compound	symmetry	case	functional	result
Mn3Mg2O8	P6_3mc, #186	(10-10)-oriented surface	ML-RPBE	adsorption energy of N by RPBE 1.96 eV
Pb2BaO3	C2, #5	-	ML-HSE06	predicted band gap 2.92 eV